compound	space group	functional	electron effective mass m* [m_0]
RbScGeS<sub>3</sub>	P2<sub>1</sub>/m	ML-r2SCAN+rVV10	0.57
CuAl<sub>2</sub>Cl<sub>8</sub>	P2<sub>1</sub>/c	ML-r2SCAN+U	26.6